Machine-learning estimates, not calculations

Calculations on a copper interstitial paired with a hydrogen atom at an interstitial site in monoclinic HfO2 with ML-predicted HSE06 (remark: shallow levels aren't counted) yield a 0/-2 thermodynamic level (from VBM) of 5.2 eV.